Estimated by a model fitted to DFT

- chalcopyrite AgGaTe₂(101) on cubic Xe(111): ML-r2SCAN+rVV10 work of separation 0.16 J/m²
- zinc-blende BeTe(100) on hexagonal K₃As(101̄1): ML-r2SCAN+rVV10 work of separation 0.94 J/m²
- orthorhombic SrNbO₃(100) on cubic SrTiO₃(110): ML-r2SCAN+rVV10 (remark: this method failed a lab check: work of separation) work of separation 3.11 J/m²
- cubic YPd₃(111) on cubic YZn(111): ML-r2SCAN+rVV10 work of separation 2.74 J/m²
- hexagonal LiPd(101̄0) on orthorhombic PtSi(011): ML-r2SCAN+rVV10 work of separation 2.98 J/m²
- I4/m Nb21S8(100) on Fm-3m TbN(100): ML-r2SCAN+rVV10 (remark: this method failed a lab check: work of separation) work of separation 2.45 J/m²
- R-3m Y2C(0001) on I-42m Cu2CdSnTe4(001): ML-r2SCAN+rVV10 (remark: this method failed a lab check: work of separation) work of separation 2.11 J/m²
- Fm-3m YSb(100) on Fd-3m YRh2(111): ML-r2SCAN+rVV10 work of separation 2.08 J/m²